# Properties predicted by machine learning for known or invented materials (not simulated directly)

ML-HSE06 hybrid DFT run on Sn₅MgTe₆ in C2/m, #12, (001) facet, from the bulk band edges finished: E_vac − E_VBM = 4.0 eV
ML-r2SCAN meta-GGA run on ScRbO₂ in R-3m, #166, (10-14) facet, from the bulk band edges finished: E_vac − E_VBM = 3.8 eV
ML-r2SCAN+rVV10 run on SrSe in Fm-3m, #225, (111) facet, from the bulk band edges finished: E_vac − E_VBM = 4.0 eV
ML-r2SCAN meta-GGA run on C₁₂H₁₂O₃ in P-1, #2, (11-1) facet, from the bulk band edges finished: E_vac − E_VBM = 5.7 eV
ML-HSE06 hybrid DFT run on C₁₀H₉NO₃S in P-1, #2, (100) facet, from the bulk band edges finished: E_vac − E_VBM = 6.0 eV
ML-HSE06 hybrid DFT run on AlGa₂GdO₆ in C2/c, #15, (001) facet, from the bulk band edges finished: E_vac − E_VBM = 7.5 eV
ML-r2SCAN meta-GGA run on V₄K₂SrO₁₂ in P4/nbm, #125, (110) facet, from the bulk band edges finished: E_vac − E_VBM = 6.8 eV
ML-r2SCAN meta-GGA run on MgZn3O4 in Pmn21, (010) surface, from the bulk band edges finished: E_vac − E_VBM = 6.5 eV
ML-HSE06 hybrid DFT run on ZrTe₂S₆ in C2/m, #12, (40-1) facet, from the bulk band edges finished: E_vac − E_VBM = 6.0 eV
ML-r2SCAN meta-GGA run on Sc₂Y₄O₉ in C2/m, #12, (20-1) facet, from the bulk band edges finished: E_vac − E_VBM = 6.6 eV
ML-r2SCAN+rVV10 run on CdRb₄Cl₆ in R-3c, #167, (11-20) facet, from the bulk band edges finished: E_vac − E_VBM = 6.1 eV
ML-r2SCAN meta-GGA run on YSb5O12 in R-3m, (10-14) surface, from the bulk band edges finished: E_vac − E_VBM = 6.9 eV